Te4MoCl5O5F15 (space group P-1) | ML-r2SCAN | electronic permittivity by r2SCAN 2.6
Rb2TiO3 (space group Cmcm) | ML-HSE06 | electronic permittivity 3.0
orthorhombic Rb$_{12}$CdHgTe$_5$Se$_3$ (space group Aea2, no. 41) | ML-HSE06 | electronic permittivity 3.8
trigonal ZnGeW$_2$N$_4$ (space group P3m1, no. 156) | ML-r2SCANh | electronic permittivity 11
NaSc3S5 (space group C2/m) | ML-r2SCAN | electronic permittivity 6.4
monoclinic C$_{10}$H$_{22}$N$_4$S$_2$ (space group P2$_1$/c, no. 14) | ML-HSE06 | electronic permittivity 2.7
H-LiTa$_3$O$_8$ (space group Pmma, no. 51) | ML-HSE06 | electronic permittivity 4.4
monoclinic LaMg$_2$GaO$_5$ (space group P2$_1$/c, no. 14) | ML-r2SCAN | electronic permittivity by r2SCAN 3.6
monoclinic Sr$_6$Sc$_2$Al$_4$Se$_{15}$ (space group C2, no. 5) | ML-r2SCAN | electronic permittivity 5.6
rhombohedral Sr$_3$CuO$_4$ (space group R$\bar{3}$, no. 148) | ML-HSE06, on the structure from r2SCAN+U | electronic permittivity 3.9
Cs4NaCuHgAuF12 (space group P-1) | ML-r2SCANh | electronic permittivity 2.4
triclinic MgBeCr$_3$FeS$_8$ (space group P$\bar{1}$, no. 2) | ML-r2SCAN | electronic permittivity by r2SCAN 10
orthorhombic calcium magnesium orthosilicate (space group Pnma, no. 62) | ML-r2SCAN | electronic permittivity by r2SCAN 2.8
monoclinic Sr$_2$Al$_2$O$_5$ (space group P2$_1$/c, no. 14) | ML-HSE06 | electronic permittivity 2.8
monoclinic ZnAl$_2$Br$_8$ (space group C2/c, no. 15) | ML-HSE06 | electronic permittivity 3.0
orthorhombic Si$_2$BC$_2$P (space group Cmc2$_1$, no. 36) | ML-r2SCAN | electronic permittivity by r2SCAN 7.8
trigonal AgBaTlF$_6$ (space group P$\bar{3}$1c, no. 163) | ML-HSE06 | electronic permittivity 2.3
monoclinic RbNbAs$_4$SeS$_4$ (space group Cm, no. 8) | ML-HSE06 | electronic permittivity 6.3
orthorhombic Cs$_2$CaSnSe$_2$S$_2$ (space group C222$_1$, no. 20) | ML-HSE06 | electronic permittivity 4.1
hexagonal Mg$_4$Cl$_4$OF$_2$ (space group P6$_3$mc, no. 186) | ML-r2SCAN and r2SCAN+rVV10 | electronic permittivity 2.7
KCr2OsO6 (space group P6322) | ML-HSE06 | electronic permittivity 4.2
tetragonal BaCdAsF (space group P4/nmm, no. 129) | ML-r2SCAN | electronic permittivity 7.1
monoclinic Cd$_4$As$_2$HO$_8$F (space group P2/m, no. 10) | ML-r2SCAN | electronic permittivity 3.4
monoclinic La(OH)$_2$Cl (space group P2$_1$/m, no. 11) | ML-HSE06 | electronic permittivity 3.2